Learned estimates of DFT results for materials that may not exist.

[ML-HSE06] AgBV2O7 in P2_1/c, monoclinic: predicted least direct gap = 3.15 eV
[ML-vdW-DF3-opt2] Ga2Se5 in C2, monoclinic: predicted least direct gap = 1.35 eV
[ML-r²SCAN+U] Sr2FeGaS5 in P21/m: predicted least direct gap = 1.40 eV
[ML-GW (G0W0 from r²SCAN)] CaTeO3 in P21/c: predicted least direct gap = 6.03 eV
[ML-r²SCAN+rVV10] Fr2LiLuI6 in Fm-3m, cubic: predicted least direct gap = 3.72 eV
[ML-r2SCAN] SrHfTi2O7 in P21/c: predicted least direct gap = 3.42 eV
[ML-HSE06] Ga2PoSe2 in I4_1md, tetragonal: predicted least direct gap = 2.28 eV
[ML-HSE06] C8H12BClN4Se2Zn in P-1, triclinic: predicted least direct gap = 4.23 eV
[ML-r2SCAN] scheelite GdTaO4: predicted least direct gap = 5.00 eV
[ML-r2SCAN] RbCr3O8 in P-3, trigonal: predicted least direct gap = 1.64 eV
[ML-r²SCAN+U] Ni7Ga2O10 in P-1, triclinic: predicted least direct gap = 3.06 eV
[ML-r²SCAN+rVV10] Sr7Mg2Ta2Ti7O28 in Pm-3m, cubic: predicted least direct gap = 2.44 eV